A fitted model's guesses for real and hypothetical materials (not calculations).

According to ML-r2SCAN+rVV10 with HSE06 band edges, a PtSn(10-10)/rhombohedral LaAlO3(01-12) Schottky contact, fit 3 (remark: this method failed a lab check) has a p-type Schottky barrier of 2.82 eV. According to ML-r2SCAN+rVV10 with HSE06 band edges, a body-centered cubic W(100)/ZnF2(100) Schottky contact, fit 4 (remark: this method failed a lab check) has a p-type Schottky barrier of 4.84 eV. According to ML-r2SCAN+rVV10 with HSE06 band edges, R-3c Ti2O3(01-12) on R-3c AlF3(10-11) (remark: this method failed a lab check) has a p-type Schottky barrier of 7.70 eV. According to ML-r2SCAN+rVV10 with HSE06 band edges, a MgAu(111)/Bi2Te3(0001) Schottky contact (remark: this method failed a lab check) has a p-type Schottky barrier of 1.05 eV. At the ML-r2SCAN+rVV10 with HSE06 band edges level, an Ag(100)/NiSi3P4(100) Schottky contact, fit 2 (remark: this method failed a lab check) shows a p-type Schottky barrier of 0.35 eV. At the ML-r2SCAN+rVV10 with HSE06 band edges level, Fm-3m ScAs(100) on Fm-3m UN2(110) (remark: this method failed a lab check) shows a p-type Schottky barrier of 1.08 eV. According to ML-r2SCAN+rVV10 with HSE06 band edges, P63/mmc TaS2(0001) on Fm-3m TmN(100) (remark: this method failed a lab check; 4f levels left out) has a p-type Schottky barrier of 0.34 eV. At the ML-r2SCAN+rVV10 with HSE06 band edges level, a Bi(0001)/LaScO3(111) Schottky contact (remark: this method failed a lab check) shows a p-type Schottky barrier of 2.74 eV. At the ML-r2SCAN+rVV10 with HSE06 band edges level, P63/mmc Zr(0001) on P-4m2 AlInP2(100) [zincblende (110)] (remark: this method failed a lab check) shows a p-type Schottky barrier of 1.36 eV. According to ML-r2SCAN+rVV10 with HSE06 band edges, a FePt(101)/zinc-blende BN(100) Schottky contact (remark: this method failed a lab check) has a p-type Schottky barrier of 2.26 eV. According to ML-r2SCAN+rVV10 with HSE06 band edges, a VH2(111)/Cu2SiSe3(010) Schottky contact (remark: this method failed a lab check) has a p-type Schottky barrier of 0.82 eV. According to ML-r2SCAN+rVV10 with HSE06 band edges, a Zr(10-11)/Li3As(0001) Schottky contact (remark: this method failed a lab check) has a p-type Schottky barrier of 1.31 eV.